Machine-learning estimates, not calculations

Within ML-r2SCAN+rVV10, a film of orthorhombic SnWO₄(010) on α-GaF₃(0001) is found to have an interfacial work of separation of 0.78 J/m^2.